Crystal  Space group  System  Theory  Remark  Trap depth Ec − Et (0/-) [eV]
SrAu2O4  I41/a  Ba on the O site  ML-HSE  further charges may be stable  0.72
Cu2ZnSiSe2S2  C2  Nb on the Si site  ML-r²SCAN with HSE06 band edges  further charges may be stable  0.39
W2O3(PO4)2  Pnma  Pd on the W site  ML-r²SCAN with HSE06 band edges  further charges may be stable  1.89
CuInZrSe3  Cmcm  Br on the Se site  ML-DD-RSH-CAM  further charges may be stable  0.01
CaAlTaO5  C2/c  Ga on the Al site  ML-r²SCAN with HSE06 band edges  further charges may be stable  0.27
silver aluminum sulfide  I-42d  Si on the Al site  ML-r²SCAN with HSE06 band edges  further charges may be stable  0.33
ordered Li2Ga3AgTe4.5Se1.5  C2/m  missing Se atom  ML-HSE  further charges may be stable  0.46
CaMo3S4  P-1  missing Ca atom  ML-r²SCAN with HSE06 band edges  further charges may be stable  1.64
aluminum monoselenide  R-3m  As on the Se site  ML-r²SCAN+rVV10 with HSE06 band edges  further charges may be stable  1.70
Ag2CdGeTeSe3  Cm  Al on Ge's site  ML-HSE  further charges may be stable  0.66
BiCuPtS3  P212121  Si on Bi's site  ML-r²SCAN with HSE06 band edges  further charges may be stable  0.54
Mg6SnO8  Fm-3m  interstitial O  ML-r²SCAN with HSE06 band edges  further charges may be stable  1.61
Tb3ONSe2  C2/m  Sr on the Se site  ML-HSE  further charges may be stable; 4f levels left out  0.31
ordered W0.5Mo0.5S2  P-6m2  interstitial H  ML-HSE  further charges may be stable  0.10
double perovskite Sr2MgUO6  -  Te on the O site  ML-HSE  further charges may be stable  0.68
ordered Sc0.125Al0.875N  Cm  missing Sc atom  ML-r²SCAN with HSE06 band edges  further charges may be stable  3.02
Cs2Te3  Cmc21  Cl on the Te site  ML-HSE  further charges may be stable  0.21
Ga2SbSe4  P4/nnc  interstitial H  ML-r²SCAN+rVV10 with HSE06 band edges  further charges may be stable  1.13
AlF3  R-3c  O on F's site  ML-r²SCAN with HSE06 band edges  further charges may be stable  5.09
Na3TaO3S  R3m  Cl on the O site  ML-HSE  further charges may be stable  0.77
orthorhombic perovskite potassium calcium fluoride  -  Li on the Ca site  ML-r²SCAN with HSE06 band edges  further charges may be stable  6.82
ordered W0.5Mo0.5Se2  P-6m2  Ti on the Mo site  ML-HSE  further charges may be stable  1.11
YAgMgF6  P42nm  Zr on the Y site  ML-DD-RSH-CAM  further charges may be stable  1.02
ordered HIn0.5Al0.5S2  I-42m  Hf on the Al site  ML-r²SCAN with HSE06 band edges  further charges may be stable  0.39
Mg4CdS5  Cmc21  Mg vacancy  ML-HSE  further charges may be stable  2.36
CaYCoTeSe2  Cmcm  N on the Se site  ML-HSE  further charges may be stable  1.08
calcium magnesium metasilicate  C2/c  Ga on the Si site  ML-HSE  further charges may be stable  5.20
wurtz-stannite Ag2CdSiS4  -  N on the S site  ML-DD-RSH-CAM  further charges may be stable  1.74
CaNiO2  Cmcm  N on the O site  ML-r²SCAN with HSE06 band edges  further charges may be stable  1.61
Rb3YF6  I4/mmm  Mg on Y's site  ML-HSE  further charges may be stable  5.31
ordered InAs0.875P0.125  F-43m  Cr on the In site  ML-DD-RSH-CAM  further charges may be stable  0.02
CSi2O6  P21  missing O atom  ML-r²SCAN with HSE06 band edges  further charges may be stable  1.32